Estimated by a model fitted to DFT

formula; method; remark; ideal work of separation (W_sep) [J m-2]
Ta2N(0001) (P-31m)/LiBr(100) (Fm-3m) stack; ML-estimated r²SCAN+rVV10; this method failed a lab check: work of separation; 0.67